Estimated by a model fitted to DFT

We ran estimated hybrid DFT (HSE06) on a P–vacancy defect pair (P_C–v_C) in 4H-silicon carbide in P63mc, No. 186 and found that its E_bind (Fermi energy at the valence band edge, energy cost of separating the pair) is -0.5 eV.
We ran estimated hybrid DFT (HSE06) on a N–N defect pair (N_O–N_O) in monoclinic hafnium oxide in P21/c, No. 14 (remark: shallow levels aren't counted) and found that its (2+/1+) charge transition level above the VBM is 2.41 eV.